Surrogate-model predictions

crystal  system  method  remark  (-1/-2) charge transition level above the VBM [eV]
c-silicon  V_{Si}-Ti_{Si} associate  ML-HSE06  shallow levels aren't counted  0.96